Machine-learning estimates, not calculations

ML-estimated r²SCAN+rVV10 run on Fd-3m SrPd2(111) on R-3c Ga2O3(0001) (remark: this method failed a lab check: work of separation) finished: work of interfacial separation = 1.81 J/m2
ML-estimated r²SCAN+rVV10 run on film of TiSi2(001) (Fddd) on tetragonal W5Si3(110) finished: work of interfacial separation = 4.26 J/m2